# Learned estimates of DFT results for possibly hypothetical materials (not first-principles results)

Task: estimate the ML-hybrid DFT (HSE06) result for amorphous silicon-arsenic-selenium (10 at.% Si, 11 at.% As and 79 at.% Se) (remark: a learned potential made the glass).
Answer: predicted band gap (tail states excluded) 2.35 eV

Task: estimate the ML-hybrid DFT (HSE06) result for amorphous gallium-germanium-tellurium-selenium (11 at.% Ga, 39 at.% Ge, 16 at.% Te and 34 at.% Se) (remark: a learned potential made the glass).
Answer: predicted band gap (tail states excluded) 1.66 eV

Task: estimate the ML-DFT (r2SCAN) result for a-Mg26.9Si9.1Ta5.4O58.6 (remark: a learned potential made the glass).
Answer: predicted E_g (with band tails) 4.08 eV

Task: estimate the ML-DFT (r2SCAN) result for a-Si26.4Mg10.9Sc1.6O51.4N9.8 (remark: a learned potential made the glass).
Answer: predicted E_g (with band tails) 3.60 eV

Task: estimate the ML-DFT (r2SCAN) result for a-Si21.4Ta8.3Ti2.2O68.1 (remark: a learned potential made the glass).
Answer: predicted E_g (with band tails) 3.87 eV

Task: estimate the ML-r2SCAN+D3 result for amorphous germanium-arsenic-antimony (70 at.% Ge, 19 at.% As and 11 at.% Sb) (remark: a learned potential made the glass).
Answer: predicted band gap (tail states excluded) 1.22 eV

Q: What does ML-r2SCAN+D3 give for amorphous silicon-arsenic-sulfur (27 at.% Si, 16 at.% As and 57 at.% S) (remark: a learned potential made the glass)?
A: The predicted band gap (tail states excluded) is 2.59 eV.

Task: estimate the ML-DFT (r2SCAN) result for amorphous silicon aluminum yttrium oxide (Si0.78Al0.12Y0.1O1.89) (remark: a learned potential made the glass).
Answer: predicted E_g (with band tails) 4.85 eV

Q: What does ML-DFT (r2SCAN) give for amorphous La60Si33Mg7 oxide (remark: a learned potential made the glass)?
A: The predicted E_g (with band tails) is 4.34 eV.

Q: What does ML-hybrid DFT (HSE06) give for amorphous germanium-silicon-antimony-tellurium (26 at.% Ge, 27 at.% Si, 34 at.% Sb and 13 at.% Te) (remark: a learned potential made the glass)?
A: The predicted band gap (tail states excluded) is 1.36 eV.

Q: What does ML-hybrid DFT (HSE06) give for a-Si23.9La11.3O64.8 (remark: a learned potential made the glass)?
A: The predicted E_g (with band tails) is 5.81 eV.

Q: What does ML-DFT (r2SCAN) give for a-Si19.2Al16.5Ta2.7O45N16.6 (remark: a learned potential made the glass)?
A: The predicted E_g (with band tails) is 3.18 eV.

Task: estimate the ML-DFT (r2SCAN) result for a-Al23.6Si17.1O39.2N20.2 (remark: a learned potential made the glass).
Answer: predicted E_g (with band tails) 3.39 eV

Task: estimate the ML-r2SCAN+D3 result for amorphous Si25Te12S63 (remark: a learned potential made the glass).
Answer: predicted band gap (tail states excluded) 2.13 eV

Q: What does ML-hybrid DFT (HSE06) give for a-Si19.3Y12.1Al5.3Ti1.1O52.2N9.9 (remark: a learned potential made the glass)?
A: The predicted E_g (with band tails) is 4.27 eV.

Task: estimate the ML-DFT (r2SCAN) result for amorphous Si65Sc35 oxide (remark: a learned potential made the glass).
Answer: predicted E_g (with band tails) 4.31 eV